All values below are estimates from a machine-learned model of what the named method would give, not calculations or measurements. Some random noise has been added.

The relaxed work of separation (cost per unit area of detaching the film, with the impurity on the more favourable face) obtained with ML-r2SCAN+rVV10 for a layer of Al3Sc (111) on a substrate of B-terminated HfB2 (0001) with 1.1e15 C atoms per square centimetre sandwiched between them (remark: this method has passed no lab check, and failed one on pairs that react) is 2.3 J/m².
Based on ML-r2SCAN+rVV10, the relaxed interfacial work of separation for the Au (111)/Mo-terminated Mo2B (001) interface with 12.3 atoms/nm² of O (remark: this method has passed no lab check, and failed one on pairs that react) is estimated at about 0.5 J/m².
The ML-r2SCAN meta-GGA number for the work of adhesion (energy per area to part the interface into relaxed surfaces, leaving the impurity where the energy is lower) of a layer of Cu (111) on a substrate of Nb-terminated NbB2 (0001) with Cr at 3/4 monolayer coverage sandwiched between them (remark: not checked against measurements) is 3.40 J/m².
The predicted work of separation after relaxation for the Sn (100)/CaF2 (111) stack with F at a coverage of 1/3 ML between the layers (remark: not checked against measurements), using ML-r2SCAN meta-GGA, is about 0.17 J/m².
ML-r2SCAN+rVV10 puts the relaxed work of separation for the interface between Al (111) and MgB-terminated MgB2 (10-14) containing an amount of H equivalent to 0.19 ML (remark: this method has passed no lab check, and failed one on pairs that react) at 1.6 J/m².
Result for the Co (0001)/baddeleyite-structured HfO2 (111) interface after the addition of 1.0e15 C atoms per square centimetre (remark: not checked against measurements), ML-r2SCAN meta-GGA level, work of separation after relaxation: 1.5 J/m².
For the relaxed work of separation of baddeleyite-structured ZrO2 (-111) coated with Ni (001), with 9.0e14 atoms/cm² of F at the boundary (remark: not checked against measurements), ML-r2SCAN meta-GGA yields 1.42 J/m².
The short answer is that the ML-r2SCAN meta-GGA relaxed work of separation (cost per unit area of detaching the film, with the impurity on the more favourable face) for a film of Sn (100) on SnO2 (101) with 4.6e14 atoms/cm² of Mg at the interface (remark: not checked against measurements) is 0.36 J/m².
If you need the work of separation (relaxed separated slabs minus the joined interface, per unit area, with the impurity on its preferred side) for the Ca (111)/Ti-terminated Ti2AlC (0001) stack with O at 0.57 monolayer coverage between the layers (remark: this method has passed no lab check, and failed one on pairs that react), ML-r2SCAN+rVV10 gives about 2.01 J/m².
